Rough figures, taken from calculations and perturbed at random

Crystal & System & Theory & Remark & Complex binding energy for total charge +3 [eV] \\
\hline
monoclinic HfO2 & Lu at a Hf site next to N substituting for O & approximate HSE06 & the host may rearrange around Lu_Hf–N_O(+3) & 1.43 \\